Surrogate-model predictions

Q: What does ML-estimated r2SCAN+rVV10 give for KrF₂(101) on top of cubic BN(110)?
A: The work of separation W_sep is 2.22 J m⁻².

Q: What does ML-estimated r2SCAN+rVV10 give for YPO₄(110) on top of SiSe₂(100)?
A: The work of separation W_sep is 0.24 J m⁻².

Task: estimate the ML-estimated r2SCAN+rVV10 result for Co₂FeAl(100) on top of ScPO₄(110) (remark: this method failed a lab check: work of separation).
Answer: work of separation W_sep 1.12 J m⁻²

Q: What does ML-estimated r2SCAN+rVV10 give for Fm-3m ScSe(100) on Fm-3m SnF3(100) (remark: this method failed a lab check: work of separation)?
A: The work of separation W_sep is 0.9 J m⁻².